Estimated by a model fitted to DFT

According to ML-predicted r2SCAN+rVV10, a film of orthorhombic Sr2Ta2O7(010) on cubic AlP(100) has an interfacial work of separation of 1.1 J/m².
At the ML-predicted r2SCAN+rVV10 level, a Co(0001) coating on CaSnO3(001) (remark: this method failed a lab check: a work of adhesion's change between two substrates) shows an interfacial work of separation of 2.11 J/m².
At the ML-predicted r2SCAN+rVV10 level, a film of cubic NdTe(100) on rhombohedral SnSb2Te4(0001) (remark: this method failed a lab check: work of separation) shows an interfacial work of separation of 0.63 J/m².
According to ML-predicted r2SCAN+rVV10, Pm-3n Mo3Ge(111) on Fm-3m Pd(111) has an interfacial work of separation of 4.64 J/m².
At the ML-predicted r2SCAN+rVV10 level, a film of hexagonal WC(10-10) on tetragonal MoO2(101) shows an interfacial work of separation of 2.49 J/m².
According to ML-predicted r2SCAN+rVV10, a film of cubic Pd3Sn(100) on orthorhombic Nb3B4(001) has an interfacial work of separation of 4.22 J/m².
At the ML-predicted r2SCAN+rVV10 level, a film of cubic Na(110) on tetragonal Nb5Si3(100) shows an interfacial work of separation of 1.27 J/m².
According to ML-predicted r2SCAN+rVV10, a film of hexagonal Zr(0001) on cubic SrF2(110) (remark: this method failed a lab check: work of separation) has an interfacial work of separation of 0.85 J/m².
According to ML-predicted r2SCAN+rVV10, a film of rhombohedral Al2O3(0001) on trigonal Mg3Sb2(0001) has an interfacial work of separation of 2.5 J/m².
According to ML-predicted r2SCAN+rVV10, Cmcm TiSi2(010) on Im-3m V(110) has an interfacial work of separation of 5.1 J/m².
At the ML-predicted r2SCAN+rVV10 level, a film of rhombohedral BiI3(01-12) on hexagonal Li3P(10-10) shows an interfacial work of separation of 0.78 J/m².
At the ML-predicted r2SCAN+rVV10 level, a film of orthorhombic LaOS(201) on cubic GeTe(100) shows an interfacial work of separation of 0.83 J/m².
At the ML-predicted r2SCAN+rVV10 level, a film of orthorhombic VB(001) on tetragonal NbBO4(100) (remark: this method failed a lab check: work of separation) shows an interfacial work of separation of 2.22 J/m².
At the ML-predicted r2SCAN+rVV10 level, a film of orthorhombic YAlO3(100) on tetragonal GeO2(110) shows an interfacial work of separation of 0.96 J/m².
At the ML-predicted r2SCAN+rVV10 level, a film of cubic Co2MnGe(100) on cubic Nb(111) shows an interfacial work of separation of 4.84 J/m².
According to ML-predicted r2SCAN+rVV10, Fd-3m NdMg2(110) on F-43m NiMnSb(110) has an interfacial work of separation of 2.29 J/m².
According to ML-predicted r2SCAN+rVV10, a film of hexagonal YCo5(0001) on hexagonal Os(10-10) has an interfacial work of separation of 5.04 J/m².
According to ML-predicted r2SCAN+rVV10, a film of orthorhombic Ni2Ge(100) on cubic PbTiO3(110) (remark: this method failed a lab check: work of separation) has an interfacial work of separation of 1.28 J/m².
At the ML-predicted r2SCAN+rVV10 level, P4/mmm TaRu(101) on Fm-3m Al(111) shows an interfacial work of separation of 3.57 J/m².
At the ML-predicted r2SCAN+rVV10 level, I4/mmm TiAl3(001) on I-42d MgGeAs2(001) (remark: this method failed a lab check: work of separation) shows an interfacial work of separation of 2.28 J/m².
According to ML-predicted r2SCAN+rVV10, a film of tetragonal Mo2N(001) on tetragonal MnO2(100) (remark: this method failed a lab check: work of separation) has an interfacial work of separation of 2.83 J/m².
According to ML-predicted r2SCAN+rVV10, a Pt(111) coating on KBr(001) (remark: this method failed a lab check: a work of adhesion's change between two substrates) has an interfacial work of separation of 0.61 J/m².
According to ML-predicted r2SCAN+rVV10, a film of hexagonal CoSn(10-10) on hexagonal LaZn5(10-10) has an interfacial work of separation of 3.38 J/m².
At the ML-predicted r2SCAN+rVV10 level, a film of cubic MgAg(110) on cubic Pt(100) shows an interfacial work of separation of 4.18 J/m².
According to ML-predicted r2SCAN+rVV10, a film of orthorhombic PdSe2(001) on cubic Mg3NF3(100) has an interfacial work of separation of 0.55 J/m².
At the ML-predicted r2SCAN+rVV10 level, a film of hexagonal YSi2(11-20) on rhombohedral Al2O3(11-23) (remark: this method failed a lab check: work of separation) shows an interfacial work of separation of 1.31 J/m².
At the ML-predicted r2SCAN+rVV10 level, a film of cubic Pt(100) on trigonal Pr2O2Se(01-11) (remark: this method failed a lab check: work of separation) shows an interfacial work of separation of 1.93 J/m².
According to ML-predicted r2SCAN+rVV10, a film of cubic HfPdSn(110) on rhombohedral InSe(0001) has an interfacial work of separation of 0.82 J/m².
According to ML-predicted r2SCAN+rVV10, a film of trigonal SrZn2P2(0001) on rhombohedral CrI3(0001) has an interfacial work of separation of 0.43 J/m².
According to ML-predicted r2SCAN+rVV10, I4/mmm WSi2(101) on Cmcm LaRh(001) has an interfacial work of separation of 2.78 J/m².
At the ML-predicted r2SCAN+rVV10 level, P-3m1 SrMg2Sb2(0001) on Fm-3m Na2S(111) shows an interfacial work of separation of 1.04 J/m².
According to ML-predicted r2SCAN+rVV10, a film of hexagonal YCuO2(10-10) on trigonal La2O3(0001) has an interfacial work of separation of 1.45 J/m².